| Crystal | Symmetry | System | Theory | Remark | Result |
|---|---|---|---|---|---|
| Re2Si | P-62m | - | ML-DFT-r2SCAN | - | heat of formation 0.0 eV/atom |
| TlSc4TeSe2 | P6_3/m | - | ML-r2SCAN+rVV10 | - | predicted VBM–CBM gap 0.0 eV |
| FeNa6Br2Cl6 | Fm-3m | at 300 K | ML-r2SCAN+U | - | phonon thermal conductivity of the isotopically pure crystal 1.3 W/(m·K) |
| Sr3Ge4Te | R-3 | neutral vacancy on the Te sublattice (VTe), Te-rich | ML-r2SCAN+rVV10 | - | formation enthalpy 4.0 eV |
| W3MoCr2O11 | P4_2/mnm | - | ML-r2SCAN+U+rVV10, with HSE06's ε∞ | - | static dielectric constant 19 |
| GaZnMnV | F-43m | - | ML-DFT-r2SCAN | - | plasma energy 4.0 eV |
| MgZrO3 | R3c | N on O's site | ML-r2SCAN with HSE06 band edges | further charges may be stable | (0/-) charge transition level above the VBM 2.4 eV |
| BaPrAlTiO6 | P4mm | (100) surface | ML-DFT-r2SCAN | 4f levels left out | ionization potential (IP) 5.2 eV |
| two-layer AgI2Br slab | - | - | ML-r2SCAN+rVV10 | this method failed a lab check | work of adhesion (Wad) 0.25 J/m2 |
| CaBa8P6 | R-3 | - | ML-r2SCAN+rVV10 | - | heat of formation -1.2 eV/atom |
| GaCu4NbMg4 | Cmmm | - | ML-DFT-r2SCAN | - | modulus of elasticity in shear 43 GPa |
| La2SrTe4 | I-42d | Sr vacancy (V_Sr) diffusion, ion charge: 1, path: the easiest | ML-r2SCAN on a learned potential's paths | - | migration barrier Em 1.4 eV |
| Na2ThNpN4 | P2/m | Np on Th's site | ML-r2SCAN with HSE06 band edges | further charges may be stable | (+/0) charge transition level above the VBM 1.1 eV |
| ZrZnSe3 | P-3m1 | - | ML-DFT-r2SCAN | - | conduction-band effective mass 0.6 m0 |
| Ca0.5Pb0.5HfO3/CaZr0.75Ti0.25O3 interface (substrate: PbHfO3(001)) | - | - | an ML model of a dielectric-dependent hybrid + SOC | this method failed a lab check | electron barrier from Ca0.5Pb0.5HfO3 into CaZr0.75Ti0.25O3 -0.9 eV |
| two-layer WCu2Te4 slab | - | - | ML-r2SCAN+rVV10 | this method failed a lab check | work of adhesion (Wad) 0.34 J/m2 |
| SiGeO2F2 | Pbca | - | ML-r2SCAN+rVV10 | - | B0 24 GPa |
| HfTe6In | C2/m | - | ML-DFT-r2SCAN | - | plasma energy 3.1 eV |
| Pd(111) (Fm-3m) deposited on Sr2Ta2O7(010) (Cmcm) | - | - | ML-r2SCAN+rVV10 | this method failed a lab check | ideal work of separation (W_sep) 0.9 J/m2 |
| ZnMgCa2As2Se | R3m | at 300 K | ML-DFT-r2SCAN | - | phonon thermal conductivity of the isotopically pure crystal 4 W/(m·K) |
| largely disordered LuTi on amorphous Al2O3 | - | - | ML-DFT-r2SCAN | a learned potential made the glass | unrelaxed work of adhesion 4.7 J/m2 |
| SnNiEr(20-23) surface | P6_3mc | - | ML-RPBE | - | oxygen adsorption energy calculated with the RPBE functional -2.0 eV |
| a-In12Sb26Se62 | - | - | ML-DFT-r2SCAN | a learned potential made the glass | static dielectric constant 27 |
| NdScO3(101) (Pnma) deposited on HfO2(101) (P4_2/nmc), lattice match 4 | - | - | ML-r2SCAN+rVV10 | this method failed a lab check | ideal work of separation (W_sep) 2.0 J/m2 |
| Mn2FeCr | Fmm2 | - | ML-DFT-r2SCAN | - | plasma energy 2.9 eV |
| MgNiGa2(BO3)4 | P-1 | (10-2) surface | ML-DFT-r2SCAN | - | γ_surf 1.1 J/m2 |
| amorphous SiO2/HfO2 stack with an oxide layer whose cations are 75% barium and 25% lithium | - | - | ML-DFT-r2SCAN | a learned potential made the glass; this method failed a lab check; the HfO2 is largely crystalline | ΔVth -1.30 V |
| Ir(001) on Ga2O3(100) (β-gallia structure) | - | - | ML-r2SCAN+rVV10 with HSE06 band edges | - | n-SBH 0.8 eV |
| Al14Zn3O24 | Cm | substitutional N on the O site (NO) | ML-DFT-HSE06 | further charges may be stable | (0/-) charge transition level above the VBM 1.4 eV |
| Sn2AlAgLa | I-4m2 | - | ML-DFT-r2SCAN | - | heat of formation -0.4 eV/atom |
| Ba2SrCa6Zn9Ag18 | R-3m | - | ML-DFT-r2SCAN | - | modulus of elasticity in shear 19 GPa |
| Bi3TeO9La | P6_3 | substitutional N on the O site (NO) | ML-DFT-HSE06 | further charges may be stable | (0/-) charge transition level above the VBM 1.3 eV |